Al(111) on LaScO3(100) (orthorhombic perovskite structure) was studied in ML-r²SCAN+rVV10 (remark: this method failed a lab check), where its separation work equals 1.28 J/m^2.

Within ML-r²SCAN+rVV10, SrO-terminated SrTiO3 (001) (cubic perovskite type) covered by NiAl (110) (remark: this method failed a lab check) is found to have a separation work of 1.01 J/m^2.

Within ML-r²SCAN+rVV10, Pd-terminated PdCoO2 (0001) (delafossite type) covered by Pd (001) (remark: this method failed a lab check) is found to have a separation work of 4.13 J/m^2.

WSi-terminated W5Si3 (110) (W5Si3 type) covered by Ru (0001) was studied in ML-r²SCAN+rVV10 (remark: this method failed a lab check), where its separation work equals 5.33 J/m^2.

MoO2 (100) (tugarinovite type) covered by Ir (111) was studied in ML-r²SCAN+rVV10 (remark: this method failed a lab check), where its separation work equals 1.89 J/m^2.

In2O3 (110) (bixbyite structure) covered by Pb (111) was studied in ML-r²SCAN+rVV10 (remark: this method failed a lab check), where its separation work equals 0.99 J/m^2.

LaScO3 (100) (orthorhombic perovskite type) covered by La (001) was studied in ML-r²SCAN+rVV10 (remark: this method failed a lab check), where its separation work equals 1.49 J/m^2.

RuB2 (110) (ruthenium diboride type) covered by Sb (0001) was studied in ML-r²SCAN+rVV10 (remark: this method failed a lab check), where its separation work equals 1.17 J/m^2.

Within ML-r²SCAN+rVV10, Ni(111) on Mg-ended MgB2(0001) (aluminium diboride structure) (remark: this method failed a lab check) is found to have a separation work of 3.53 J/m^2.

Ti2N (111) (anti-rutile type) covered by Ru (0001) was studied in ML-r²SCAN+rVV10 (remark: this method failed a lab check), where its separation work equals 4.12 J/m^2.

Within ML-r²SCAN+rVV10, Pb-terminated PbTiO3 (100) (tetragonal perovskite type) covered by In (101) (remark: this method failed a lab check) is found to have a separation work of 0.52 J/m^2.

Si-terminated Mo3Si (110) (A15 type) covered by NiAl (110) was studied in ML-r²SCAN+rVV10 (remark: this method failed a lab check), where its separation work equals 3.15 J/m^2.

RuAl(110) on PtSi(210) (MnP structure) was studied in ML-r²SCAN+rVV10 (remark: this method failed a lab check), where its separation work equals 3.25 J/m^2.

Y2Si2O7 (111) (thortveitite type) covered by Zn (0001) was studied in ML-r²SCAN+rVV10 (remark: this method failed a lab check), where its separation work equals 0.57 J/m^2.

GaPO4 (01−12) (berlinite type) covered by RuAl (110) was studied in ML-r²SCAN+rVV10 (remark: this method failed a lab check), where its separation work equals 1.22 J/m^2.

Within ML-r²SCAN+rVV10, Sr(111) on Zr-ended SrZrO3(101) (orthorhombic perovskite structure) (remark: this method failed a lab check) is found to have a separation work of 1.23 J/m^2.

Within ML-r²SCAN+rVV10, CuAlO2 (01−12) (delafossite type) covered by Ni (111) (remark: this method failed a lab check) is found to have a separation work of 1.51 J/m^2.

Within ML-r²SCAN+rVV10, AgMg(110) on N-ended Ta2N(0001) (ε-Fe2N structure) (remark: this method failed a lab check) is found to have a separation work of 1.76 J/m^2.

Within ML-r²SCAN+rVV10, Li2O (110) (antifluorite type) covered by Al (111) (remark: this method failed a lab check) is found to have a separation work of 1.08 J/m^2.

Within ML-r²SCAN+rVV10, Ni(001) on TiSi2(010) (C49 structure) (remark: this method failed a lab check) is found to have a separation work of 4.44 J/m^2.

Within ML-r²SCAN+rVV10, Bi(0001) on BP(110) (zinc blende structure) (remark: this method failed a lab check) is found to have a separation work of 0.57 J/m^2.

Within ML-r²SCAN+rVV10, ZnGa2O4 (001) (spinel type) covered by Sr (111) (remark: this method failed a lab check) is found to have a separation work of 1.89 J/m^2.

Sr(111) on Nb-ended Nb2AlC(0001) (211 MAX structure) was studied in ML-r²SCAN+rVV10 (remark: this method failed a lab check), where its separation work equals 2.05 J/m^2.

Within ML-r²SCAN+rVV10, TiSi (210) (FeB type) covered by TiN (001) (remark: this method failed a lab check) is found to have a separation work of 1.65 J/m^2.